Estimates, from a fitted model

# ML-estimated average atomic volume [Å³]
Li₂Si₈GeO₁₉ is 12.55
CeHo₅IO₁₁ is 14.29
Fe₆Pd₇Al₁₆ [Fm3̄m, No. 225] is 14.18
Tb₂Mo₂Ni₃ is 16.92
Si₃Sb₂O₉ is 13.99
Sn₄H₈N₂O₁₃ is 10.55
Na3YbS3 is 22.4
Ba5Ta2Br2O9 is 20.4